RbCl(100)/TiN(100) interface by ML-r2SCAN+rVV10 (remark: this method failed a lab check) => work per unit area to separate the interface into two free surfaces 0.4 J/m²
NbGa3(101)/trigonal SiO2(10-10) interface by ML-r2SCAN+rVV10 (remark: this method failed a lab check) => work per unit area to separate the interface into two free surfaces 2.4 J/m²